Machine-learning estimates, not calculations

Within ML-predicted r²SCAN+rVV10, Pm-3m Ba3SnO(100) on Fm-3m LaSe(100) is found to have a work of separation W<sub>sep</sub> of 0.99 J/m2.
a film of Ni(111) on Si-terminated W5Si3-type W<sub>5</sub>Si<sub>3</sub>(110) was studied in ML-predicted r²SCAN+rVV10 (remark: this method has passed no lab check, and failed one on pairs that react), where its work of separation W<sub>sep</sub> equals 4.35 J/m2.
Within ML-predicted r²SCAN+rVV10, the NiSb(10-11)/ZnCl<sub>2</sub>(100) interface (remark: this method failed a lab check: work of separation) is found to have a work of separation W<sub>sep</sub> of 1.11 J/m2.
Within ML-predicted r²SCAN+rVV10, Fm-3m HgF2(110) on Pnma GdScO3(100) is found to have a work of separation W<sub>sep</sub> of 2.5 J/m2.
Within ML-predicted r²SCAN+rVV10, P63/mcm Zr5Si3(10-11) on P63/mmc Dy(0001) is found to have a work of separation W<sub>sep</sub> of 2.73 J/m2.
I4/m Ta4N5(100) on P4/nmm ZrSiSe(001) was studied in ML-predicted r²SCAN+rVV10, where its work of separation W<sub>sep</sub> equals 1.22 J/m2.
Fm-3m NbN(100) on P-3m1 Ag2F(10-10) was studied in ML-predicted r²SCAN+rVV10, where its work of separation W<sub>sep</sub> equals 2.03 J/m2.
Within ML-predicted r²SCAN+rVV10, Pmmn RuB2(001) on Im-3m Ta(100) is found to have a work of separation W<sub>sep</sub> of 4.53 J/m2.